Surrogate-model predictions

crystal; space group; case; method; remark; result
zinc-blende AlAs; -; Ba-on-Al substitution complexed with a Na interstitial; ML-HSE06; shallow levels aren't counted; transition level above valence band (+2/+1) 0.16 eV
alpha-Al2O3; #167; Cl-on-O substitution complexed with a Mn interstitial; estimated HSE06; shallow levels aren't counted; transition level above valence band (+2/+1) 4.91 eV
hexagonal La2O3; -; Fe-on-La substitution complexed with an O self-interstitial; ML-predicted HSE06; shallow levels aren't counted; transition level above valence band (+3/+2) 0.64 eV
diamond-cubic Ge; Fd-3m; interstitial Fe next to interstitial Fe; ML-HSE06; shallow levels aren't counted; transition level above valence band (+2/+1) 0.26 eV
diamond cubic Si; #227; F at a substitutional site complexed with Sb at a substitutional site; ML-HSE06; shallow levels aren't counted; transition level above valence band (0/-1) 1.1 eV
wurtzite GaN; -; Li-on-Ga substitution complexed with a N self-interstitial; estimated HSE06; shallow levels aren't counted; transition level above valence band (+2/+1) 0.57 eV
w-AlN; -; Sn-on-Al substitution complexed with a Ta-on-Al substitution; estimated HSE06; shallow levels aren't counted; transition level above valence band (+2/+1) 3.27 eV
bixbyite In2O3; #206; Ca-on-In substitution complexed with a Te-on-O substitution; surrogate HSE06; shallow levels aren't counted; transition level above valence band (+1/-1) 1.91 eV
beta-Ga2O3; -; As-on-O substitution complexed with a Mo-on-Ga substitution; ML-predicted HSE06; shallow levels aren't counted; transition level above valence band (+5/+4) 0.99 eV
ZrHfO4; #7; La-on-Zr substitution complexed with an O self-interstitial, ordered alloy; ML-estimated HSE06; shallow levels aren't counted; transition level above valence band (+1/-1) 1.19 eV
alpha-quartz SiO2; -; Ca-on-Si substitution complexed with a Ga-on-O substitution; ML-estimated HSE06; shallow levels aren't counted; transition level above valence band (+2/+1) 2.01 eV
4H-SiC; P63mc; Ga on C's site next to Sb on Si's site; estimated HSE06; shallow levels aren't counted; transition level above valence band (+1/0) 0.8 eV
ZnGaInO4; #10; Y-on-Zn substitution complexed with a missing Zn atom, ordered alloy; surrogate HSE06; shallow levels aren't counted; transition level above valence band (+2/+1) 0.73 eV
romarchite (SnO); -; Mo-on-Sn substitution complexed with a C interstitial; estimated HSE06; shallow levels aren't counted; transition level above valence band (+2/+1) 0.38 eV
2H-WS2; #194; Al-on-W substitution complexed with a Si-on-W substitution; ML-estimated HSE06; shallow levels aren't counted; transition level above valence band (-2/-3) 0.94 eV
zinc-blende CdTe; F-43m; Ni on Cd's site next to Sn on Cd's site; surrogate HSE06; shallow levels aren't counted; transition level above valence band (+2/0) 0.85 eV
fluorite CaF2; -; Te-on-F substitution complexed with a missing F atom; surrogate HSE06; shallow levels aren't counted; transition level above valence band (+3/+2) 1.78 eV
Si2N2O; #36; Hf-on-Si substitution complexed with a missing O atom; ML-HSE06; shallow levels aren't counted; transition level above valence band (0/-1) 4.96 eV
zinc-blende InP; #216; As-on-In substitution complexed with a K interstitial; ML-estimated HSE06; shallow levels aren't counted; transition level above valence band (+3/+2) 0.22 eV
c-BAs; -; P-on-B substitution complexed with a missing B atom; estimated HSE06; shallow levels aren't counted; transition level above valence band (+1/0) 0.48 eV
β-Si3N4; -; Fe-on-Si substitution complexed with a missing Si atom; estimated HSE06; shallow levels aren't counted; transition level above valence band (-5/-6) 5.19 eV
monoclinic ZrO2; #14; Al-on-Zr substitution complexed with a Li-on-Zr substitution; surrogate HSE06; shallow levels aren't counted; transition level above valence band (0/-1) 1.2 eV
monoclinic HfO2; #14; Lu-on-Hf substitution complexed with a Ni interstitial; ML-estimated HSE06; shallow levels aren't counted; transition level above valence band (+1/0) 2.5 eV
cubic CeO2; -; Ti-on-Ce substitution complexed with a Mn interstitial; ML-HSE06; shallow levels aren't counted; transition level above valence band (+3/+2) 2.05 eV
wurtzite ZnO; #186; C-on-O substitution complexed with a H interstitial; ML-predicted HSE06; shallow levels aren't counted; transition level above valence band (+1/0) 1.02 eV
zinc-blende ZnSe; F-43m; Li on Zn's site next to W on Zn's site; estimated HSE06; shallow levels aren't counted; transition level above valence band (0/-1) 1.94 eV
hexagonal BN; -; W-on-B substitution complexed with a Cl interstitial; surrogate HSE06; shallow levels aren't counted; transition level above valence band (+2/+1) 1.71 eV
wurtzite BeO; -; Ge-on-Be substitution complexed with a Mg-on-Be substitution; estimated HSE06; shallow levels aren't counted; transition level above valence band (+2/0) 4.99 eV
antiferrodistortive TiSrO3; -; Sb-on-Sr substitution complexed with a Li interstitial; ML-HSE06; shallow levels aren't counted; transition level above valence band (+2/0) 3.16 eV
molybdenite (MoS2); #194; Ga-on-Mo substitution complexed with a W-on-Mo substitution; ML-predicted HSE06; shallow levels aren't counted; transition level above valence band (0/-1) 0.18 eV
zircon-type ZrSiO4; -; Ca-on-Zr substitution complexed with a H interstitial; estimated HSE06; shallow levels aren't counted; transition level above valence band (+1/-1) 0.64 eV
zinc-blende GaAs; -; Fe-on-Ga substitution complexed with a Zr-on-Ga substitution; ML-estimated HSE06; shallow levels aren't counted; transition level above valence band (+1/0) 0.21 eV